These calculated values have been blurred a little, so none is exact.

If approximate r2SCAN+rVV10 is used for the ML HfSe2/Ru(10-10) interface, the resulting unrelaxed work of separation W_sep is 1.21 J/m².
Applied to the ML InSe/Sb(0001) interface, approximate r2SCAN+rVV10 gives the unrelaxed work of separation W_sep as 0.05 J/m².
The approximate r2SCAN functional places the unrelaxed work of separation for a crystalline Ti3Zn gate electrode on Al2O3 (remark: a learned potential made the glass) at 3.85 J/m².
Q: What is the approximate r2SCAN unrelaxed work of separation for a Ni3Pt gate electrode on SiO2 (remark: a learned potential made the glass)? A: about 0.46 J/m².
When a crystalline Hf3WN4 gate electrode on ZrO2, with 7 O/nm² at the interface (remark: a learned potential made the glass) is treated with approximate r2SCAN, the unrelaxed work of separation is 5.49 J/m².
With approximate r2SCAN, the unrelaxed work of separation for a crystalline Ta3Tc gate electrode on ZrO2, with 2 O/nm² at the interface (remark: a learned potential made the glass) is 3.32 J/m².
If approximate r2SCAN is used for a crystalline TaTiN2 gate electrode on HfSiO4 (remark: a learned potential made the glass), the resulting unrelaxed work of separation is about 0.89 J/m².
Question: For a largely disordered Au3Lu gate electrode on Al2O3, with 4.5 O/nm² at the interface (remark: a learned potential made the glass), what is the unrelaxed work of separation in approximate r2SCAN? Answer: 3.8 J/m².
For a Pt3Ir gate electrode on HfSiO4 (remark: a learned potential made the glass), we find the approximate r2SCAN unrelaxed work of separation to be 0.54 J/m².
Going by approximate r2SCAN+rVV10, the unrelaxed work of separation W_sep for monolayer MoSe2 on Cu(111) should be 1.5 J/m².
Method: approximate r2SCAN; property: unrelaxed work of separation; structure: Tl on amorphous SiO2 (remark: a learned potential made the glass); value: about 0.03 J/m².
For reference, the approximate r2SCAN+rVV10 unrelaxed work of separation W_sep for the ML GaS/TaN(110) interface (remark: the sheet didn't stay whole) is 1.9 J/m².
For the ML WSi2N4/Ir(100) interface, we find the approximate r2SCAN+rVV10 unrelaxed work of separation W_sep to be 0.8 J/m².
When the ML SnO/PdTe2 interface is treated with approximate r2SCAN+rVV10, the unrelaxed work of separation W_sep is 0.01 J/m².
In approximate r2SCAN+rVV10, the unrelaxed work of separation W_sep associated with monolayer TiS3 on Pt(111) is about 0.55 J/m².
